AlF₅Na₂ in Cmcm by ML-HSE06 hybrid DFT => predicted band gap 8.84 eV